Estimates for ideal, clean interfaces

formula; theory; remark; result
Sr4P2O(101) grown on potassium chloride (100); ML-r²SCAN+rVV10; -; separation work 0.47 J/m^2
Fm-3m Cu(110) on I4/mmm WSi2(001); ML-r²SCAN+rVV10; -; separation work 3.28 J/m^2
La3TaO7(001) grown on aluminum phosphide (110); ML-r²SCAN+rVV10; -; separation work 1.85 J/m^2
silver(001) coating on rock salt-structured vanadium nitride (110); ML-r²SCAN+rVV10; this method has passed no lab check, and failed one on pairs that react; ideal work of separation (W_sep) 1.97 J/m^2
LuMg(100) grown on lanthanum monosulfide (100); ML-r²SCAN+rVV10; -; separation work 1.36 J/m^2
niobium tetratelluride (100) grown on dirhodium phosphide (110); ML-r²SCAN+rVV10; -; separation work 1.21 J/m^2
C2/m TaTe2(20-1) on I4/mcm W5Si3(100); ML-r²SCAN+rVV10; -; separation work 1.25 J/m^2
diiron boride (101) grown on tetragonal molybdenum dioxide (100); ML-r²SCAN+rVV10; -; separation work 1.82 J/m^2